Values estimated by a neural network for real and hypothetical materials:

Crystal & Symmetry & Functional & Result \\
\hline
Pa$_{3}$Al$_{6}$Ge$_{3}$Ru$_{3}$Au$_{8}$ & Pnma & ML-DFT-r2SCAN & imaginary part of the interband dielectric function at 0.5 eV 55 \\
Dy2Ir3Ga6 & Cmmm & ML-DFT-r2SCAN & imaginary part of the interband dielectric function at 3 eV 12 \\